# Estimates from a network trained on simulations for possibly hypothetical materials (not calculations)

When GeLiSbTe (space group P3m1) is calculated with ML-r²SCAN+rVV10, the incompressibility is 32.8 GPa.